Learned estimates of DFT results

Calculations on Hf3Zr4VSe4N4 [P-6m2, #187] with ML-r2SCAN yield an ε2 at 5 eV excluding the intraband (Drude) term of 7.94.
With ML-r2SCAN, we obtain for HfAlSi2 [P4/nmm, #129] an ε2 at 5 eV excluding the intraband (Drude) term of 13.6.
Calculations on Ac2LaScIn5 [P-62m, #189] with ML-r2SCAN yield an ε2 at 5 eV excluding the intraband (Drude) term of 7.01.
Calculations on Ti2PdSi2 [P4/mbm] with ML-r2SCAN yield an ε2 at 5 eV excluding the intraband (Drude) term of 10.2.
Calculations on SrIrZn3 [Pm-3m, #221] with ML-r2SCAN yield an ε2 at 5 eV excluding the intraband (Drude) term of 6.50.
Calculations on YZrZn [Cmcm, #63] with ML-r2SCAN yield an ε2 at 5 eV excluding the intraband (Drude) term of 5.91.
With ML-r2SCAN, we obtain for Cu2InSi2 [C2/m, #12] an ε2 at 5 eV excluding the intraband (Drude) term of 7.04.
With ML-r2SCAN, we obtain for Mg5NiIn4 [P4/mmm, #123] an ε2 at 5 eV excluding the intraband (Drude) term of 1.88.
Calculations on LaYPt2Ge4 [Immm, #71] with ML-r2SCAN yield an ε2 at 5 eV excluding the intraband (Drude) term of 9.2.
Calculations on ScCu4 [I4/m, #87] with ML-r2SCAN yield an ε2 at 5 eV excluding the intraband (Drude) term of 8.6.
With ML-r2SCAN, we obtain for Ca3AgAl3Si2 [P-62m, #189] an ε2 at 5 eV excluding the intraband (Drude) term of 5.28.
With ML-r2SCAN, we obtain for ScHfAlPd [F-43m] an ε2 at 5 eV excluding the intraband (Drude) term of 10.0.
With ML-r2SCAN, we obtain for CrRu3 [Imm2, #44] an ε2 at 5 eV excluding the intraband (Drude) term of 9.3.
With ML-r2SCAN, we obtain for V2IrRh [P4/mmm, #123] an ε2 at 5 eV excluding the intraband (Drude) term of 10.5.
Calculations on F4Ge2Te3 [C2/m, #12] with ML-r²SCAN+rVV10 yield an ε2 at 5 eV excluding the intraband (Drude) term of 3.35.
Calculations on Pt2TiMn [R3] with ML-r2SCAN yield an ε2 at 5 eV excluding the intraband (Drude) term of 9.5.